# Output of a DFT surrogate for known or invented materials (not simulated directly)

CuRhO2 (R-3m, no. 166), vanadium on the rhodium site by ML-r²SCAN with HSE06 band edges (remark: further charges may be stable) => (0/1−) thermodynamic transition level above the valence band edge 1.97 eV
Hf2N2Te (Immm, no. 71), N_Te defect by ML-DD-RSH-CAM (remark: further charges may be stable) => (0/1−) thermodynamic transition level above the valence band edge 0.18 eV
ordered Mg0.25Zn0.75Se (I-42m, no. 121), Li_Mg defect by ML-r²SCAN with HSE06 band edges (remark: further charges may be stable) => (0/1−) thermodynamic transition level above the valence band edge 0.35 eV
Mg2HCl3 (R-3m, no. 166), Te_Cl defect by ML-r²SCAN+rVV10 with HSE06 band edges (remark: further charges may be stable) => (0/1−) thermodynamic transition level above the valence band edge 3.08 eV
SrCaGePtO6 (P21/c), Pt on Ge's site by ML-r²SCAN with HSE06 band edges (remark: further charges may be stable) => (0/1−) thermodynamic transition level above the valence band edge 2.26 eV
MgAl2GeN4 (I-42m, no. 121), C_N defect by ML-r²SCAN with HSE06 band edges (remark: further charges may be stable) => (0/1−) thermodynamic transition level above the valence band edge 2.25 eV
ordered In0.75Al0.25Sb (I-42m, no. 121), V_Sb defect by ML-r²SCAN with HSE06 band edges (remark: further charges may be stable) => (0/1−) thermodynamic transition level above the valence band edge 0.50 eV
Nb2Pd3Se8 (Pbam, no. 55), V_Pd defect by ML-r²SCAN with HSE06 band edges (remark: further charges may be stable) => (0/1−) thermodynamic transition level above the valence band edge 0.63 eV
TlHf2V3O12 (R-3c, no. 167), Cl_O defect by ML-DD-RSH-CAM (remark: further charges may be stable) => (0/1−) thermodynamic transition level above the valence band edge 4.31 eV
Mg2ZnO3 (Cmc21, no. 36), Li_Zn defect by ML-hybrid DFT (HSE06) (remark: further charges may be stable) => (0/1−) thermodynamic transition level above the valence band edge 0.93 eV
NaSr4SiS4 (Pban), P on S's site by ML-hybrid DFT (HSE06) (remark: further charges may be stable) => (0/1−) thermodynamic transition level above the valence band edge 0.49 eV
SrSnSiS4 (P21/m), In on Sn's site by ML-r²SCAN+rVV10 with HSE06 band edges (remark: further charges may be stable) => (0/1−) thermodynamic transition level above the valence band edge 1.19 eV
CaTe2O5 (P21/c, no. 14), F_O defect by ML-r²SCAN with HSE06 band edges (remark: further charges may be stable) => (0/1−) thermodynamic transition level above the valence band edge 3.18 eV
GaAsO4 (P3121, no. 152), As_Ga defect by ML-hybrid DFT (HSE06) (remark: further charges may be stable) => (0/1−) thermodynamic transition level above the valence band edge 5.05 eV
orthorhombic Ca2Ge, Zn_Ge defect by ML-r²SCAN with HSE06 band edges (remark: further charges may be stable) => (0/1−) thermodynamic transition level above the valence band edge 0.37 eV
BaSnSi3O9 (P-6c2), N on O's site by ML-DD-RSH-CAM (remark: further charges may be stable) => (0/1−) thermodynamic transition level above the valence band edge 4.50 eV